Estimated by a model fitted to DFT

Compound; Functional; Remark; Result
I4/mcm Ta2B(001) on P-6m2 WN(10-10); estimated r2SCAN+rVV10; -; work per unit area to separate the interface into two free surfaces 4.2 J/m^2
P4/nmm thorium oxytelluride (001)/I4/mmm Ba2ZrO4 (001) stack; estimated r2SCAN+rVV10; -; work per unit area to separate the interface into two free surfaces 0.39 J/m^2
P6_3/mmc Zr3Al3C5 (0001)/Fm-3m thorium dioxide (111) stack; estimated r2SCAN+rVV10; this method failed a lab check: work of separation; work per unit area to separate the interface into two free surfaces 1.32 J/m^2
Pm-3m ZrRu (100)/Fm-3m copper (110) stack; estimated r2SCAN+rVV10; -; work per unit area to separate the interface into two free surfaces 3.53 J/m^2
Pm-3m VRh3(100) on I41/amd ThCl4(001); estimated r2SCAN+rVV10; this method failed a lab check: work of separation; work per unit area to separate the interface into two free surfaces 1.24 J/m^2
Im-3m tungsten (110)/I-42m V3S (110) stack; estimated r2SCAN+rVV10; -; work per unit area to separate the interface into two free surfaces 4.22 J/m^2
tungsten monoboride (110) (α-MoB structure) with a potassium (110) overlayer; estimated r2SCAN+rVV10; this method has passed no lab check, and failed one on pairs that react; reversible work per unit area to separate the interface into two free surfaces 1.18 J/m^2
Im-3m molybdenum (110)/P-3m1 calcium magnesium nitride (0001) stack; estimated r2SCAN+rVV10; this method failed a lab check: work of separation; work per unit area to separate the interface into two free surfaces 1.94 J/m^2
Fd-3m LaPt2 (111)/P4_2/mnm magnesium fluoride (101) stack; estimated r2SCAN+rVV10; this method failed a lab check: work of separation; work per unit area to separate the interface into two free surfaces 1.08 J/m^2
Cmcm YSi(010) on Pm-3m PbTiO3(110); estimated r2SCAN+rVV10; this method failed a lab check: work of separation; work per unit area to separate the interface into two free surfaces 1.99 J/m^2
Pm-3m ZrRu (110)/P-62m palladium silicide (0001) stack; estimated r2SCAN+rVV10; -; work per unit area to separate the interface into two free surfaces 3.65 J/m^2
I4/mmm molybdenum disilicide (110)/Im-3m molybdenum (110) stack; estimated r2SCAN+rVV10; -; work per unit area to separate the interface into two free surfaces 4.9 J/m^2
I-4 boron arsenate (100)/F-43m Li2AgSb (110) stack; estimated r2SCAN+rVV10; -; work per unit area to separate the interface into two free surfaces 1.07 J/m^2
I-42d magnesium silicon arsenide (101)/P6_3/mmc InGaO3 (11-20) stack; estimated r2SCAN+rVV10; -; work per unit area to separate the interface into two free surfaces 1.39 J/m^2
Fd-3m YIr2 (110)/Cmcm tantalum(V) nitride (001) stack; estimated r2SCAN+rVV10; this method failed a lab check: work of separation; work per unit area to separate the interface into two free surfaces 2.56 J/m^2
Fm-3m Al(111) on P4/mmm SrNb4O6(001); estimated r2SCAN+rVV10; -; work per unit area to separate the interface into two free surfaces 0.94 J/m^2
I4/mmm La2BiO2 (101)/Im-3m tantalum (110) stack; estimated r2SCAN+rVV10; -; work per unit area to separate the interface into two free surfaces 2.4 J/m^2
P6_3/mmc ZrNi3 (10-10)/Pnma barium iodide (100) stack; estimated r2SCAN+rVV10; this method failed a lab check: work of separation; work per unit area to separate the interface into two free surfaces 0.88 J/m^2
TiAl-terminated Ti3AlC (001) (antiperovskite structure) with a lanthanum (111) overlayer; estimated r2SCAN+rVV10; this method has passed no lab check, and failed one on pairs that react; reversible work per unit area to separate the interface into two free surfaces 2.18 J/m^2
R-3c LaCuO3 (10-14)/I4/mmm barium peroxide (001) stack; estimated r2SCAN+rVV10; this method failed a lab check: work of separation; work per unit area to separate the interface into two free surfaces 0.81 J/m^2
P6_3mc beryllium oxide (10-10)/I-42d CuPN2 (101) stack; estimated r2SCAN+rVV10; -; work per unit area to separate the interface into two free surfaces 1.27 J/m^2
I4/mmm zirconium trialuminide (101)/Fm-3m gold (111) stack; estimated r2SCAN+rVV10; -; work per unit area to separate the interface into two free surfaces 3.11 J/m^2
C2/m Nb2Se (001)/P6/mmm ThIr5 (11-21) stack; estimated r2SCAN+rVV10; -; work per unit area to separate the interface into two free surfaces 2.83 J/m^2
Pm-3n tungsten (100)/Cmcm Ca3VN3 (100) stack; estimated r2SCAN+rVV10; this method failed a lab check: work of separation; work per unit area to separate the interface into two free surfaces 2.26 J/m^2
Cmcm CaTi2O4 (001)/Pna2_1 zinc chloride (110) stack; estimated r2SCAN+rVV10; this method failed a lab check: work of separation; work per unit area to separate the interface into two free surfaces 1.55 J/m^2
Pm-3m HoRh (100)/Pm-3m niobium monoxide (100) stack; estimated r2SCAN+rVV10; -; work per unit area to separate the interface into two free surfaces 4.17 J/m^2
I4/mcm Ta2Ni (110)/P6/mmm YCu5 (0001) stack; estimated r2SCAN+rVV10; -; work per unit area to separate the interface into two free surfaces 4.46 J/m^2
Fm-3m Co(110) on I4/mmm Gd2BiO2(001); estimated r2SCAN+rVV10; -; work per unit area to separate the interface into two free surfaces 2.87 J/m^2
Pnma Na2S5(110) on Pnma LaScO3(001); estimated r2SCAN+rVV10; -; work per unit area to separate the interface into two free surfaces 0.68 J/m^2
Pmmn Ag3Sn (001)/P2/c magnesium tungstate (010) stack; estimated r2SCAN+rVV10; this method failed a lab check: work of separation; work per unit area to separate the interface into two free surfaces 0.38 J/m^2
Fm-3m yttrium dodecaboride (100)/C222_1 Y3TaO7 (010) stack; estimated r2SCAN+rVV10; this method failed a lab check: work of separation; work per unit area to separate the interface into two free surfaces 1.51 J/m^2
I4/mcm copper dialuminide (211)/Fm-3m palladium (110) stack; estimated r2SCAN+rVV10; -; work per unit area to separate the interface into two free surfaces 4.88 J/m^2